According to ML-r2SCAN+rVV10, NaYSe2 (space group #166) (for T = 300 K) has a median lifetime (heat carriers) of 7.8 ps. At the ML-r²SCAN level, SrCaZnF6 (space group #163) (for T = 300 K) shows a median lifetime (heat carriers) of 5.1 ps. At the ML-r2SCAN+U level, RaCe2O4 (space group #62) (for T = 300 K) shows a median lifetime (heat carriers) of 8.6 ps. According to ML-r²SCAN, Hf7MoF32 (space group #51) (for T = 300 K) has a median lifetime (heat carriers) of 3.47 ps.